Surrogate-model predictions

Compound & Method & Remark & Work of interfacial separation [J/m²] \\
\hline
Pb (111) [Fm-3m]/ZnGeP2 (101) [I-42d] junction & ML-r2SCAN+rVV10 & this method failed a lab check: work of separation & 1 \\
Ir4Si5 (001) [P21/m]/TiRu (100) [Pm-3m] junction & ML-r2SCAN+rVV10 & - & 5.3 \\
BaAg5 (10-10) [P6/mmm]/YGa2 (0001) [P6/mmm] junction & ML-r2SCAN+rVV10 & - & 2.2 \\
LaZn5 (10-10) [P6/mmm]/Mo2N (100) [I41/amd] junction & ML-r2SCAN+rVV10 & - & 2.6 \\
P21/m NbSe3(10-1) on Pm-3m YAg(110) & ML-r2SCAN+rVV10 & - & 2.1 \\
Pm-3m RuAl(111) on Pnma BaCu2Se2(101) & ML-r2SCAN+rVV10 & this method failed a lab check: work of separation & 2.6 \\
BaAg5 (0001) [P6/mmm]/MnSb (10-10) [P63/mmc] junction & ML-r2SCAN+rVV10 & - & 1.3 \\
MnAl (001) [P4/mmm]/NiAl (110) [Pm-3m] junction & ML-r2SCAN+rVV10 & - & 3.5 \\
TiSi2 (111) [Fddd]/Cu2MgSiS4 (010) [Pmn21] junction & ML-r2SCAN+rVV10 & this method failed a lab check: work of separation & 0.8 \\
LaMg (110) [Pm-3m]/Nb2Se3 (10-1) [P21/m] junction & ML-r2SCAN+rVV10 & - & 1.7 \\
Li (110) [Im-3m]/Cu6Sn5 (100) [C2/c] junction & ML-r2SCAN+rVV10 & - & 1.9 \\
HfB2 (11-20) [P6/mmm]/TmTl (111) [Pm-3m] junction & ML-r2SCAN+rVV10 & - & 2.9 \\